# Learned estimates of DFT results for real and hypothetical materials (not first-principles results)

As₄P₄Se₃S₃O₆ (#7) | ML-r2SCAN+rVV10 | compression modulus 15.9 GPa
Ag₃CoSc₄ (#123) | ML-r2SCAN meta-GGA | compression modulus 90 GPa
La2GaPd18Se3 (R3m) | ML-r2SCAN+rVV10 | compression modulus 138 GPa
Al₂ZnIr₂NiTi₂ (#147) | ML-r2SCAN meta-GGA | compression modulus 190 GPa
Pt₄LaGe (#65) | ML-DFT-LDA | compression modulus 199 GPa
GdSiS (#139) | ML-r2SCAN+rVV10 | compression modulus 90 GPa
RuWSi (#62) | ML-r2SCAN meta-GGA | compression modulus 283 GPa
Dy9In2Ag9Pd8 (P4mm) | ML-r2SCAN+rVV10 | compression modulus 99 GPa
Tl3Ba3HfIrTa4O18 (P-3m1) | ML-r2SCAN meta-GGA | compression modulus 182 GPa
BiLa₄Te₂O (#10) | ML-r2SCAN+rVV10 | compression modulus 64 GPa
NbAgO₃ (#63) | ML-r2SCAN meta-GGA | compression modulus 180 GPa
La₂BaS₄ (#62) | ML-r2SCAN+rVV10 | compression modulus 57 GPa
Ga₂Ca₂O₅ (#3) | ML-r2SCAN meta-GGA | compression modulus 99 GPa
InPtRb₃ (#187) | ML-r2SCAN meta-GGA | compression modulus 9.5 GPa
Mn₃Ta₅ (#123) | ML-r2SCAN meta-GGA | compression modulus 241 GPa
Pu6Mn23 (Fm-3m) | ML-r2SCAN meta-GGA | compression modulus 67 GPa